| formula | space group | method | result |
|---|---|---|---|
| Rb2MnP2O7 | P-1 | ML-r2SCAN+U | elastic constant C33 63 GPa |
| Rb2Cu(O2)Cl4 | I4/mmm | ML-r2SCAN+rVV10 shifted to the HSE06 gap | α_direct at λ = 589 nm 0.0 per μm |